FeAgLa (space group Pnma, #62), neutral La vacancy (V_{La}), La-rich; ML-DFT-r2SCAN; formation energy: 2.33 eV
IrZrBa2O6 (space group I4/m, #87), neutral Zr vacancy (V_{Zr}), Zr-rich; ML-DFT-r2SCAN; formation energy: 9.88 eV
ZnRh2Sr3 (space group Pnma, #62), neutral Rh vacancy (V_{Rh}), Rh-rich; ML-DFT-PBEsol; formation energy: 0.68 eV
RbNaTiP (space group Pmmn), neutral Ti vacancy, Ti-rich; ML-DFT-r2SCAN; formation energy: 1.68 eV